None of the values below was calculated or measured; each is a machine-learned estimate of what the named method would yield. Some random noise has been added.

In the case of a pair made of a missing As atom and a Nb-on-Ga substitution in CuAu-type In0.5Ga0.5As (ordered alloy phase), the E_bind (neutral pair from neutral constituents, isolated defects minus complex) from ML-predicted HSE06 is 0.9 eV.
Going by ML-predicted HSE06, the E_b for neutral pair from neutral constituents (> 0 is attractive) for the Mg-Sn pair (Mg_Si–Sn_Ge) in zinc-blende Si0.5Ge0.5 (ordered alloy) should be about 0.4 eV.
If you need the film-substrate work of separation (including relaxation, with the impurity remaining on the surface where it is more stable) for Pt3Sn(111) on rutile-structured magnesium fluoride (101) with 11.8 chlorine atoms per square nanometre between them (remark: not checked against measurements), ML-predicted r2SCAN gives about 0.0 J/m².
Note that the ML-predicted HSE06 binding energy (positive if they attract) (between neutral defects) for the Al(Si)-Sc(Si) complex in zinc-blende Si0.5Ge0.5 (an ordered alloy) is about 0.6 eV.
Based on ML-predicted HSE06, the pairing energy for neutral pair from neutral constituents (> 0 is attractive) for carbon replacing arsenic next to chlorine replacing arsenic in zinc-blende GaAs (F-43m) is estimated at about 1.7 eV.
Here the bulk-to-interface transfer energy (dopant energy at the best interface site minus that in the semiconductor) for the palladium diarsenide (relaxed from COD 9012346)/silicon(001) heterointerface hosting the N_i defect (remark: an idealized interface) is given by ML-predicted r2SCAN as -2.0 eV.
Within the ML-predicted HSE06 approximation, the E_b for neutral defects (energy cost of separating the pair) for the Si–H complex (SiO–HO) in zinc(II) oxide (ZnO) takes the value 0.32 eV.
Density functional theory with ML-predicted r2SCAN puts the relaxed film-substrate work of separation for the gold(001)/CrB-structured tantalum monoboride (101) boundary decorated with boron at 1/4 monolayer coverage (remark: not checked against measurements) at 2.6 J/m².
As for the Ag–Pt complex (Ag_Si–Ptᵢ) in elemental silicon-I, the binding energy of the complex (neutral defects, > 0 is attractive) with ML-predicted HSE06 comes out at about 1.9 eV.
As for the silver(111)/tantalum nitride (10-11) (ε-TaN type) stack with 3/4 ML of boron between the layers (remark: this method has passed no lab check, and failed one on pairs that react), the relaxed film-substrate work of separation with ML-predicted r2SCAN+rVV10 comes out at 1.60 J/m².
For the interfacial segregation energy (energy at the preferred interface site, taking the semiconductor interior as zero) of vanadium at an interstitial site at the chromium/germanium(001) interface (remark: an idealized interface), ML-predicted r2SCAN yields about -4.1 eV.
Turning to the (Ni_i–Mg_Si) defect complex in zinc blende Si0.5Ge0.5 (long-range-ordered alloy), the ML-predicted HSE06 complex binding energy for neutral pair from neutral constituents (isolated defects minus complex) amounts to 1.54 eV.
